Wherever a method is named below, the value is a machine-learned estimate of what it would give, not a calculation or measurement. Some random noise has been added.

What does estimated HSE06 give for the binding energy of the added interstitial of Si containing the C_i defect attached to a vacant site bordered by three Al in substitutional positions (remark: all defects neutral)? 5.4 eV.
Estimated HSE06 neutral-interstitial binding energy for an interstitial vanadium atom added to a monovacancy with two Mg substituted in its first shell in germanium: about 2.41 eV.
For the W(110)/HfC(001) (rock salt structure) interface after the addition of an amount of O equivalent to 0.83 ML (remark: not checked against measurements), we find the estimated r2SCAN work of separation (relaxed separated slabs minus the joined interface, per unit area, with the impurity on its preferred side) to be about 0.81 J/m2.
We report the estimated r2SCAN relaxed work of separation (cost per unit area of detaching the film, with the impurity on the more favourable face) for a film of TiN(001) on Ti-ended 211 MAX-type Ti2AlC(0001) with Al at an areal density of 13.5 nm^-2 at the interface (remark: not checked against measurements) as 1.12 J/m2.
Estimated HSE06 puts the pair binding energy (energy of the isolated neutral defects minus that of the neutral pair) for a defect pair in BeO (P63mc) with a single Cu interstitial next to the Ta-on-Be substitution at 0.19 eV.
Evaluating the binding energy (cost of moving the two defects far apart, all species neutral) for θ-Al2O3 with the B-on-Al substitution sitting right next to interstitial Zn with estimated HSE06 gives about 1.9 eV.
Question: For BaF2(111) (fluorite structure) covered first with 10.6 O atoms per square nanometre and then with Ni(111) (remark: not checked against measurements), what is the interfacial work of separation (both surfaces relaxed, impurity retained by the one that binds it more strongly) in estimated r2SCAN? Answer: 0.4 J/m².
Estimated HSE06 predicts the pair stabilization energy (energy saved by combining two neutral defects into a neutral complex) for the Sn-on-Ga substitution immediately neighbouring an interstitial C atom in wurtzite GaN to be about 1.8 eV.
Density functional theory with estimated HSE06 puts the pair stabilization energy (energy saved by combining two neutral defects into a neutral complex) for a single Zn atom replacing Ge adjacent to one O atom in an interstitial position in quartz-type GeO2 at about 2.2 eV.
For reference, the estimated HSE06 binding energy (separated minus paired, all defects neutral) for Si containing Ti on a host lattice site and substitutional Sr as nearest neighbours is 2.4 eV.
This section concerns one Na atom in place of a host Ga atom immediately neighbouring the Mo-on-In substitution in InGaAs2 (P-4m2), whose association energy (energy released on pairing, with all species neutral) in estimated HSE06 is 1.2 eV.
For an extra Mn atom between lattice sites sitting between the VPt film and the SiGe(110) surface (remark: an idealized interface), the interface segregation energy (lowest-energy interface site minus semiconductor bulk site) at the estimated r2SCAN level of theory is -1.7 eV.
[estimated HSE06] The pair binding strength (energy by which the neutral pair lies below its separate neutral constituents) for a vacancy left by a missing Si atom and Sc at a site normally held by Ge on neighbouring sites in SiGe is 2.77 eV.
